Estimates for ideal, clean interfaces

{"formula": "film of Hf₃Te₂(001) [I4/mmm] on Re(0001) [P6₃/mmc]", "xc": "ML-estimated r2SCAN+rVV10", "work of interfacial separation [J/m²]": 1.41}